# Approximate values from a learned model for materials that may not exist (not simulated directly)

compound & symmetry & system & theory & remark & result \\
\hline
Co(0001) on TiO2-ended SrTiO3(001) (cubic perovskite structure) & - & - & ML-r2SCAN+rVV10 & this method failed a lab check & work of separation 1.51 J m-2 \\
amorphous SiO2/HfO2 with an oxide layer of 75% In and 25% Sm & - & - & ML-DFT (r2SCAN) & a learned potential made the glass; this method failed a lab check; the HfO2 is largely crystalline & change in threshold voltage -0.240 V \\
ZnAlPS & R3m, rhombohedral & S-site F & an ML model of the study of a defect (r2SCAN, against HSE06's band edges) & further charges may be stable & defect formation energy at mid-gap under the most favorable growth conditions 1.56 eV \\
SrTi$_2$O$_5$ & Pnma, orthorhombic & - & ML-r2SCANh & - & static dielectric constant κ 15.5 \\
Mg5ZnSb4 & I212121 & (011) surface, from the bulk band edges & ML-hybrid DFT (HSE06) & - & IP 4.52 eV \\
BaZrPd$_4$In$_2$ & P-6m2, hexagonal & (11-22) surface plane & ML-DFT (r2SCAN) & - & surface formation energy 1.03 J m-2 \\
amorphous Co73P14Si13 & - & - & ML-DFT (r2SCAN) & a learned potential made the glass & density ρ 7.77 g/cm³ \\
NiAl on an AlN(0001) substrate & - & - & ML-DFT (r2SCAN) & - & specific interfacial energy 2.28 J m-2 \\
TiV$_2$O$_7$ & Pa-3, cubic & - & ML-r2SCAN+U+rVV10 & without LO-TO splitting & highest-frequency Γ mode without LO–TO splitting 1065 cm⁻¹ \\
MgZnAl4O8 & R3m & - & ML-DFT (r2SCAN) & - & optical dielectric constant calculated with r2SCAN 3.10 \\
amorphous Zr25S22Se28Te25 & - & - & ML-DFT (r2SCAN) & a learned potential made the glass & DC dielectric constant 21.1 \\
RbGdMgSe$_3$ & Cmcm, orthorhombic & - & ML-hybrid DFT (HSE06) & - & estimated bandgap energy 3.36 eV \\